Predictions of a model fitted to DFT for known or invented materials

At the ML-HSE06 level, Li on Cd's site in Cs2NaNd2CrCd2Te8 (Cmcm) (remark: further charges may be stable; 4f levels left out) shows a transition level above valence band (0/-1) of 0.1 eV.
At the ML-HSE06 + SOC level, ZnTe$_{0.6875}$Se$_{0.3125}$/ZnSe on GaP(001) (remark: this method failed a lab check) shows an electron barrier from the first layer into the second of -0.1 eV.